Machine-learning estimates for known or invented materials (not simulated directly)

* MgScPtAu in Amm2: ML-DFT (r2SCAN) predicted E_gap 0.00 eV